- Cs₅Ta₃Mn₃In₂Cl₂₂ (P3₂21): ML-r²SCAN+rVV10 shifted to the HSE06 gap index of refraction along c at a wavelength of 589 nm 1.94
- MnNiSi4 (C2/m): ML-r2SCAN meta-GGA reflectivity at the dip wavelength 43.8 %
- Cu₃Pd₃PtRh (P-3m1): ML-r2SCAN meta-GGA imaginary part of the interband dielectric function at 0.75 eV 71
- Na₄AgReO₆ (C2/m): ML-r2SCAN meta-GGA predicted smallest direct gap 1.33 eV
- Tb4Sc3Mn3GeRu (Pnma): ML-r2SCAN meta-GGA zero-point energy 25.1 meV atom⁻¹
- Al₂Zn₅ (C2/c): ML-r2SCAN meta-GGA imaginary part of the interband dielectric function at 0.75 eV 95
- HfLu₃Ga₂C₂ (P3m1): ML-r2SCAN meta-GGA ratio of absorption cross-section to particle volume for a small sphere suspended in water at wavelengths of 700 to 1350 nm 5.48 μm²/μm³
- amorphous Te88N12 oxide: ML-r²SCAN+rVV10 (remark: a learned potential made the glass) mean number of nearest neighbours around a cation 4.14